Estimates for ideal, clean interfaces

Task: estimate the estimated r2SCAN+rVV10 result for the Mo5Si3(110) (I4/mcm)/Na(110) (Im-3m) interface.
Answer: work of separation W_sep 1.54 J/m^2

Task: estimate the estimated r2SCAN+rVV10 result for the PrMg(110) (Pm-3m)/Ni5Ge3(100) (C2) interface.
Answer: work of separation W_sep 3.08 J/m^2

Q: What does estimated r2SCAN+rVV10 give for the Bi(0001) (R-3m)/ZnAl2O4(100) (Fd-3m) interface (remark: this method failed a lab check: work of separation)?
A: The work of separation W_sep is 0.74 J/m^2.

Task: estimate the estimated r2SCAN+rVV10 result for Fd-3m Bi2Sn2O7(110) on P42/mnm MgH2(100).
Answer: work of separation W_sep 0.83 J/m^2

Q: What does estimated r2SCAN+rVV10 give for the Co2MnGa(100) (Fm-3m)/TiN(100) (Fm-3m) interface?
A: The work of separation W_sep is 2.94 J/m^2.

Task: estimate the estimated r2SCAN+rVV10 result for the AlB2(0001) (P6/mmm)/GeTe(11-20) (R3m) interface (remark: this method failed a lab check: work of separation).
Answer: work of separation W_sep 0.91 J/m^2

Task: estimate the estimated r2SCAN+rVV10 result for the V3B4(001) (Immm)/AgInS2(101) (I-42d) interface (remark: this method failed a lab check: work of separation).
Answer: work of separation W_sep 2.23 J/m^2

Q: What does estimated r2SCAN+rVV10 give for R-3m As(0001) on Pnnm RuSb2(110) (remark: this method failed a lab check: work of separation)?
A: The work of separation W_sep is 0.44 J/m^2.